Values estimated by a neural network for materials that may not exist.

Task: estimate the ML-r2SCAN+rVV10 result for amorphous W0.6N0.4 (mass density 2.342 g cm⁻³) (remark: a learned potential made the glass).
Answer: formation energy 0.0 eV atom⁻¹

Task: estimate the ML-r2SCAN result for InGaCoNiSn4 (space group P4/mmm).
Answer: formation energy 0.0 eV atom⁻¹

Task: estimate the ML-r2SCAN with HSE06 band edges result for HfNi2Si2 on CdS(000-1) (remark: this method failed a lab check).
Answer: n-type SBH 0.4 eV

Q: What does ML-r2SCAN+rVV10 give for a film of Zr2Ni(101) on NaBr(100) (remark: this method failed a lab check)?
A: The ideal work of separation is 0.6 J/m^2.